{"compound": "Y14Zr5Co2", "space_group": "C2/m", "system": "neutral Y vacancy, Y-rich", "method": "ML-r²SCAN", "formation energy E_f [eV]": 1.7}
{"compound": "Sc3Zr8WN12", "space_group": "C2/m", "system": "neutral N vacancy defect, N-rich", "method": "ML-r²SCAN", "formation energy E_f [eV]": 2.1}
{"compound": "La3ScSe6", "space_group": "R-3", "system": "neutral La vacancy, La-rich", "method": "ML-r2SCAN+rVV10", "formation energy E_f [eV]": 8.4}
{"compound": "La5MnPb3", "space_group": "P63/mcm", "system": "neutral Mn vacancy defect, Mn-rich", "method": "ML-r²SCAN", "formation energy E_f [eV]": 0.0}
{"compound": "SrPtSb", "space_group": "I41md", "system": "neutral Sr vacancy defect, Sr-rich", "method": "ML-r²SCAN", "formation energy E_f [eV]": 4.2}
{"compound": "SrMo2O7", "space_group": "Cmc21", "system": "neutral O vacancy defect, O-rich", "method": "ML-r²SCAN", "formation energy E_f [eV]": 2.6}
{"compound": "Y3Ni8Pt", "space_group": "R3m", "system": "neutral Pt vacancy defect, Pt-rich", "method": "ML-r²SCAN", "formation energy E_f [eV]": 1.9}
{"compound": "KRb2NaSe2", "space_group": "Pnma", "system": "neutral K vacancy, K-rich", "method": "ML-r2SCAN+rVV10", "formation energy E_f [eV]": 2.9}
{"compound": "MgSiTeO5", "space_group": "Cmcm", "system": "neutral O vacancy defect, O-rich", "method": "ML-r2SCAN+rVV10", "formation energy E_f [eV]": 3.8}
{"compound": "RaRu2O6", "space_group": "P-31m", "system": "neutral O vacancy defect, O-rich", "method": "ML-r²SCAN", "formation energy E_f [eV]": 3.3}
{"compound": "V2NiGe", "space_group": "P4/mmm", "system": "neutral V vacancy, V-rich", "method": "ML-r2SCAN+rVV10", "formation energy E_f [eV]": 1.8}
{"compound": "columbite CdTa2O6", "system": "neutral O vacancy defect, O-rich", "method": "ML-r²SCAN", "formation energy E_f [eV]": 5.2}